Rough figures, taken from calculations and perturbed at random

Compound & Space group & System & Theory & Remark & Result \\
\hline
wurtzite AlN & - & Zn_Al-Zn_Al complex & approximate HSE06 & - & association energy for Zn_Al(0) + Zn_Al(0) → Zn_Al–Zn_Al(0) 0.38 eV \\
β-Ga2O3 & - & Cl replacing an O atom paired with S at an O site & approximate HSE06 & - & binding energy for all-neutral constituents -0.46 eV \\
cubic diamond (C) & - & first-neighbour pair formed by the O-on-C substitution and Al on the C sublattice & approximate HSE06 & - & binding energy (positive if they attract) (Fermi level at the valence band's top) 4.09 eV \\
tetragonal SrTiO3 & - & vacancy of O next to a vacancy of Sr & approximate HSE06 & sensitive to the host's soft mode; the perfect host can distort, which the reference lacks; the host may rearrange around v_O–v_Sr(+2); the host may rearrange around v_Sr(0) & binding energy (positive if they attract) (v_O(+2) + v_Sr(0) → v_O–v_Sr(+2)) 0.38 eV \\
monoclinic ZrO2 & P21/c & complex of Al in place of one Zr atom and substitutional Ge on the Zr sublattice & approximate HSE06 & the host may rearrange around Al_Zr–Ge_Zr(+2); the host may rearrange around Al_Zr(+1) & binding energy (positive if they attract) (Al_Zr(+1) + Ge_Zr(+1) → Al_Zr–Ge_Zr(+2)) 0.33 eV \\
4H-SiC & - & N occupying one C site with As occupying one Si site as its nearest neighbour & approximate HSE06 & - & charge-neutral pair binding energy 1.99 eV \\
HfZrO4 & Pc & 1NN complex of substitutional La on the Hf site with Ga on the Hf sublattice, an ordered alloy & approximate HSE06 & the host may rearrange around Ga_Hf–La_Hf(+1); a lower state of Ga_Hf–La_Hf(+1) may be missing; the host may rearrange around La_Hf(+1) & binding energy (positive if they attract) (Ga_Hf(0) + La_Hf(+1) → Ga_Hf–La_Hf(+1)) 2.11 eV \\
monoclinic HfO2 & - & complex of Ca substituting for Hf and a S_O substitution & approximate HSE06 & - & stabilization energy of the pair in Ca_Hf(-2) + S_O(0) → Ca_Hf–S_O(-2) 0.47 eV \\
zinc-blende SiGe & F-43m & complex of the germanium vacancy and a vacancy on the silicon site, an ordered alloy & approximate HSE06 & v_Ge–v_Si can rearrange into a lower defect; v_Ge(-2) can rearrange into a lower defect & charge-conserving binding energy for v_Ge(-2) + v_Si(-1) → v_Ge–v_Si(-3) 1.6 eV \\
hexagonal GaN & - & Cd_Ga-Li_Ga complex & approximate HSE06 & - & complex binding energy with E_F at mid-gap -0.64 eV \\
diamond cubic Si & Fd-3m & 1NN complex of S at a site normally held by Si with an extra N atom between lattice sites & approximate HSE06 & - & binding energy (positive if they attract) (Fermi level at the conduction band's bottom) 1.04 eV \\
quartz (SiO2) & P3221 & complex of the C_O substitutional defect and Al at a site normally held by Si at nearest-neighbour separation & approximate HSE06 & Al_Si–C_O(0) has rearranged away from the named sites & binding energy (positive if they attract) (Al_Si(-1) + C_O(+1) → Al_Si–C_O(0)) 1.9 eV \\